Approximate values from a learned model for real and hypothetical materials (not simulated directly):

(101)-oriented ZnBe4O5 surface (I-4, no. 82) | ML-r2SCAN meta-GGA | surface energy σ: 1.64 J/m2
(211)-oriented AgZnSbSe4 surface (I-4, no. 82) | ML-r2SCAN+rVV10 | surface energy σ: 0.47 J/m2
(20-21)-oriented Ta3AlC2 surface (P6_3/mmc, no. 194) | ML-r2SCAN meta-GGA | surface energy σ: 2.50 J/m2
(10-12)-oriented Cu6I5Br surface (P3m1, no. 156) | ML-r2SCAN+rVV10 | surface energy σ: 0.21 J/m2
Y3Pt8In (R3m), (10-14) surface | ML-r2SCAN meta-GGA | surface energy σ: 1.54 J/m2
ZrBeSb (P63/mmc), (10-14) surface | ML-r2SCAN meta-GGA | surface energy σ: 0.77 J/m2
(11-23)-oriented Y2IrInH12 surface (R3m, no. 160) | ML-r2SCAN meta-GGA | surface energy σ: 0.47 J/m2
RaPb2S3 (Immm), (130) surface | ML-r2SCAN+rVV10 | surface energy σ: 0.41 J/m2
(105)-oriented Ga2Co2O3S2 surface (I4/mmm, no. 139) | ML-r2SCAN meta-GGA | surface energy σ: 0.71 J/m2
(201)-oriented Na2Fe2Zr2O9 surface (Pbcn, no. 60) | ML-r2SCAN meta-GGA | surface energy σ: 0.89 J/m2
(132)-oriented ordered Ga0.5Al0.5TaO4 surface (I-4, no. 82) | ML-r2SCAN meta-GGA | surface energy σ: 1.28 J/m2
(0001)-oriented Pu(BH4)2 surface (R-3m, no. 166) | ML-DFT (PBEsol) | surface energy σ: 0.18 J/m2
(100)-oriented Mn4La6N12Te surface (I-43m, no. 217) | ML-r2SCAN+U | surface energy σ: 1.23 J/m2
(120)-oriented PtCu2Zn8 surface (Immm, no. 71) | ML-r2SCAN meta-GGA | surface energy σ: 1.13 J/m2
(102)-oriented Mn3Ni2Pd surface (P4/mmm, no. 123) | ML-r2SCAN meta-GGA | surface energy σ: 1.97 J/m2
(110)-oriented LiOs2Zn4 surface (Fd-3m, no. 227) | ML-r2SCAN meta-GGA | surface energy σ: 1.51 J/m2
LaVO4 (lanthanum orthovanadate) (Pbca, no. 61), (010) facet | ML-r2SCAN meta-GGA | surface energy σ: 0.62 J/m2
(10-1)-oriented Ba2CaO3 surface (C2/c, no. 15) | ML-r2SCAN meta-GGA | surface energy σ: 0.53 J/m2
(101)-oriented Cu3Al2Mo2O12 surface (P2, no. 3) | ML-r2SCAN+U | surface energy σ: 1.05 J/m2
(110)-oriented Mg5Zn6CdTe4S8 surface (P1, no. 1) | ML-r2SCAN+rVV10 | surface energy σ: 0.54 J/m2
(103)-oriented CBi2 surface (P4/mmm, no. 123) | ML-r2SCAN+rVV10 | surface energy σ: 0.35 J/m2
(112)-oriented Hg3Te2S surface (C2, no. 5) | ML-r2SCAN+rVV10 | surface energy σ: 0.33 J/m2
Fe21Ni3SbP7 (P42/n), (110) surface | ML-r2SCAN meta-GGA | surface energy σ: 1.58 J/m2
VSi2 (vanadium disilicide) (C2/m, no. 12), (001) facet | ML-r2SCAN meta-GGA | surface energy σ: 2.02 J/m2